ML estimates for known or invented materials:

Crystal	Space group	System	Functional	Remark	Result
Cr3Ga/ZnS(110) metal-semiconductor junction	-	-	ML-r2SCAN	-	interface energy 1.64 J/m²
cubic CoMn6Ge	No. 200	(100) slab	an ML model of the study of adsorption in HSE06 (starting from r²SCAN's structures)	-	adsorption energy of H by HSE06 -0.72 eV
AsSeBr	Pnma	(101) surface	ML-r²SCAN+rVV10	-	ionization energy 6.00 eV
rhombohedral Cu3O8	No. 148	neutral Cu vacancy defect, at the Cu-rich extreme	ML-r²SCAN+U	-	formation energy 2.11 eV
trigonal Cu2Mg2Sr3As4	No. 164	substitutional Li impurity at the Mg site	ML-HSE06	further charges may be stable	transition level above valence band (0/-1) 0.01 eV
amorphous Si84Ba12P4 oxide	-	-	ML-r²SCAN+rVV10	a learned potential made the glass	formation energy -3.00 eV/atom
rhombohedral Sb	No. 166	dilute Ba dopant	ML-r²SCAN+rVV10	-	heat of solution from its element -1.11 eV
orthorhombic Hg3MgCa2Sr3Sb6	No. 18	-	ML-r²SCAN+rVV10	-	hole mass 0.316 m_e
rhombohedral Bi13C2	No. 166	(10-11) slab	ML-r2SCAN	-	work function 4.06 eV
CuMnThS4	R3	-	ML-r2SCAN	without LO-TO splitting	highest zone-center phonon frequency 342 cm-1
monoclinic Cd14Al2MgTe8Se24	No. 15	-	ML-r²SCAN+rVV10	-	shear modulus 16.1 GPa
trigonal GaGeO3	No. 162	substitutional Cl impurity at the O site, defect formation energy minimized over growth conditions	ML-r²SCAN with HSE06 band edges	further charges may be stable	formation energy with Fermi level in mid gap 1.10 eV
Ta2V4O9	P3c1	-	ML-r²SCANh	-	formation energy -2.78 eV/atom
GdHIBr	P63mc	-	ML-r²SCAN+rVV10	-	bulk modulus 26.5 GPa
RbSrLa(PO4)2	P64	-	ML-r2SCAN	-	shear modulus 40.6 GPa
Ga2Fe12Se10S5	Cm	-	ML-r²SCAN+rVV10	-	formation energy -0.46 eV/atom